Estimates from a network trained on simulations for real and hypothetical materials

With ML-r2SCAN with HSE06's shift, we obtain for amorphous hafnium yttrium oxide (Y/(Hf+Y) = 0.26) (remark: a learned potential made the glass; this method failed a lab check) a refractive index at 633 nm of 2.063. With ML-r2SCAN with HSE06's shift, we obtain for amorphous Si₀.₄₇₈C₀.₅₂₂:H (8 at.% H, 2.788 g/cc) (remark: a learned potential made the glass; this method failed a lab check) a refractive index at 633 nm of 2.75. With ML-r2SCAN with HSE06's shift, we obtain for amorphous indium silicon oxide (In₀.₉₇Si₀.₀₃O₁.₅₁₅) (remark: a learned potential made the glass; this method failed a lab check) a refractive index at 633 nm of 2.134. Calculations on amorphous Cr85Hf11Al4 oxide with ML-r2SCAN with HSE06's shift (remark: a learned potential made the glass; this method failed a lab check) yield a refractive index at 633 nm of 1.969. With ML-r2SCAN with HSE06's shift, we obtain for amorphous Si81B19 oxynitride with 46% N (remark: a learned potential made the glass; this method failed a lab check) a refractive index at 633 nm of 1.713. Calculations on amorphous hafnium titanium sodium oxide (Hf₀.₇₉Ti₀.₁₈Na₀.₀₃O₁.₉₅₅) with ML-r2SCAN with HSE06's shift (remark: a learned potential made the glass; this method failed a lab check) yield a refractive index at 633 nm of 2.136. Calculations on amorphous Ni53Nb23Bi17Si7 oxynitride with 46% N with ML-r2SCAN with HSE06's shift (remark: a learned potential made the glass; this method failed a lab check) yield a refractive index at 633 nm of 2.410. With ML-r2SCAN with HSE06's shift, we obtain for amorphous SiAlON (38.6 at.% Si, 2.9 at.% Al, 12.3 at.% O and 46.2 at.% N) (remark: a learned potential made the glass; this method failed a lab check) a refractive index at 633 nm of 1.939. With ML-r2SCAN with HSE06's shift, we obtain for amorphous zinc tin aluminum oxide (Sn/(Zn+Sn+Al) = 0.15, Al/(Zn+Sn+Al) = 0.15) (remark: a learned potential made the glass; this method failed a lab check) a refractive index at 633 nm of 1.979. With ML-r2SCAN with HSE06's shift, we obtain for amorphous Al58La27Mo15 oxide (remark: a learned potential made the glass; this method failed a lab check) a refractive index at 633 nm of 1.875. Calculations on amorphous Al85Hf12Si3 oxide with ML-r2SCAN with HSE06's shift (remark: a learned potential made the glass; this method failed a lab check) yield a refractive index at 633 nm of 1.734. With ML-r2SCAN with HSE06's shift, we obtain for amorphous TaHfON (21.5 at.% Ta, 9.7 at.% Hf, 60.6 at.% O and 8.3 at.% N) (remark: a learned potential made the glass; this method failed a lab check) a refractive index at 633 nm of 2.212. With ML-r2SCAN with HSE06's shift, we obtain for amorphous AlHfON (32.7 at.% Al, 9.8 at.% Hf, 35.7 at.% O and 21.9 at.% N) (remark: a learned potential made the glass; this method failed a lab check) a refractive index at 633 nm of 1.990. With ML-r2SCAN with HSE06's shift, we obtain for amorphous Ti39Zr38Y13B10 oxide (remark: a learned potential made the glass; this method failed a lab check) a refractive index at 633 nm of 2.195. With ML-r2SCAN with HSE06's shift, we obtain for amorphous indium zirconium aluminum oxide (Zr/(In+Zr+Al) = 0.23, Al/(In+Zr+Al) = 0.15) (remark: a learned potential made the glass; this method failed a lab check) a refractive index at 633 nm of 2.051. Calculations on amorphous Ge46B40Si14 oxide with ML-r2SCAN with HSE06's shift (remark: a learned potential made the glass; this method failed a lab check) yield a refractive index at 633 nm of 1.545. Calculations on amorphous Ge84As12Lu4 oxide with ML-r2SCAN with HSE06's shift (remark: a learned potential made the glass; this method failed a lab check) yield a refractive index at 633 nm of 1.668. Calculations on amorphous Zn42Sn37Zr21 oxide with ML-r2SCAN with HSE06's shift (remark: a learned potential made the glass; this method failed a lab check) yield a refractive index at 633 nm of 2.066. With ML-r2SCAN with HSE06's shift, we obtain for amorphous Si72Hf25B3 oxide (remark: a learned potential made the glass; this method failed a lab check) a refractive index at 633 nm of 1.598. Calculations on amorphous Al76Y12Ca12 oxide with ML-r2SCAN with HSE06's shift (remark: a learned potential made the glass; this method failed a lab check) yield a refractive index at 633 nm of 1.715. With ML-r2SCAN with HSE06's shift, we obtain for amorphous Ni57Si31B12 oxide (remark: a learned potential made the glass; this method failed a lab check) a refractive index at 633 nm of 1.734. Calculations on amorphous AlSiON (23.1 at.% Al, 18.1 at.% Si, 34.7 at.% O and 24.1 at.% N) with ML-r2SCAN with HSE06's shift (remark: a learned potential made the glass; this method failed a lab check) yield a refractive index at 633 nm of 1.801. With ML-r2SCAN with HSE06's shift, we obtain for amorphous Lu82Y18 oxide (remark: a learned potential made the glass; this method failed a lab check) a refractive index at 633 nm of 1.989. With ML-r2SCAN with HSE06's shift, we obtain for amorphous B50Hf33Si17 oxide (remark: a learned potential made the glass; this method failed a lab check) a refractive index at 633 nm of 1.704.